A fitted model's guesses for known or invented materials (not calculations)

Within ML-r2SCAN, Na2O2 in P6_3/mmc is found to have a strongest infrared line of 332 cm-1.
Within ML-r2SCAN, KHoHP3O10 in P-1 is found to have a strongest infrared line of 2361 cm-1.
Be2ZnGe2As3P3 in P-1 was studied in ML-r2SCAN, where its strongest infrared line equals 508 cm-1.
Within ML-r²SCAN+rVV10 and r²SCAN, Al4TlCd3Br16F3 in Pmm2 is found to have a strongest infrared line of 577 cm-1.
LiMg2As3O10 in P21/m was studied in ML-r²SCAN+U and HSE06, where its strongest infrared line equals 805 cm-1.
Within ML-r²SCAN+U and HSE06, SrFe(CO3)2 in P-1 is found to have a strongest infrared line of 1436 cm-1.
Within ML-r2SCAN, BaPF7 in P2_1/m is found to have a strongest infrared line of 803 cm-1.
Within ML-r²SCAN+rVV10 and r²SCAN, InCl3 in C2/m is found to have a strongest infrared line of 227 cm-1.
AuGaSe2 in R-3m was studied in ML-r²SCAN and PBEsol+U, where its strongest infrared line equals 171 cm-1.
CsRb2Mg3Cl9 in P2_1/c was studied in ML-r2SCAN, where its strongest infrared line equals 294 cm-1.
Within ML-r²SCAN+U and HSE06, Li5BiI6Cl2 in P-1 is found to have a strongest infrared line of 203 cm-1.
Within ML-r2SCAN, Rb2SrV4O12 in P4/nbm is found to have a strongest infrared line of 771 cm-1.
Within ML-r2SCAN, Ra6MoWO12 in Cccm is found to have a strongest infrared line of 399 cm-1.
Ag3TaO4 in P-43m was studied in ML-r²SCAN+rVV10 and r²SCAN, where its strongest infrared line equals 698 cm-1.
Ca2NbN3 in C2/c was studied in ML-r2SCAN, where its strongest infrared line equals 498 cm-1.
Within ML-r²SCAN+U and HSE06, InCrO3 in C2/c is found to have a strongest infrared line of 493 cm-1.
Na5MoO5 in C2/m was studied in ML-r²SCAN+U and HSE06, where its strongest infrared line equals 496 cm-1.
Co3FeO4 in Pm-3m was studied in ML-PBEsol+U, where its strongest infrared line equals 355 cm-1.
SrTaSbS6 in P-31c was studied in ML-r2SCAN, where its strongest infrared line equals 194 cm-1.
Within ML-r²SCAN+rVV10 and r²SCAN, Sr(SCO)F in Pnma is found to have a strongest infrared line of 1706 cm-1.
Within ML-r²SCAN and HSE06, double perovskite Sr2HoNbO6 is found to have a strongest infrared line of 361 cm-1.
Within ML-r²SCAN+U and HSE06, ZnScSiO4 in C2/m is found to have a strongest infrared line of 855 cm-1.
Within ML-r2SCAN, Al2In2CN2O5 in P1 is found to have a strongest infrared line of 1853 cm-1.
SeO3 in Pc was studied in ML-r2SCAN, where its strongest infrared line equals 756 cm-1.
Within ML-r²SCAN+U and HSE06, Zr2WO6 in C2/m is found to have a strongest infrared line of 332 cm-1.
Within ML-r²SCAN+U and HSE06, MgMn3GaO8 in Cm is found to have a strongest infrared line of 477 cm-1.
Rb3Al3PtSe2S6 in P-1 was studied in ML-r²SCAN+rVV10 and r²SCAN, where its strongest infrared line equals 420 cm-1.
GaSbSe in Pbam was studied in ML-r2SCAN, where its strongest infrared line equals 203 cm-1.
Within ML-r2SCAN, Bi4(BO3)4(O2) in P-1 is found to have a strongest infrared line of 1180 cm-1.
Within ML-r²SCAN+rVV10 and r²SCAN, Cs2CdU3S8 in R3m is found to have a strongest infrared line of 203 cm-1.
Within ML-r²SCAN+U and HSE06, Ca3MoO6 in R-3c is found to have a strongest infrared line of 427 cm-1.
Within ML-r²SCAN and HSE06, Dy2Tm3Fe3O12 in Ibca is found to have a strongest infrared line of 332 cm-1.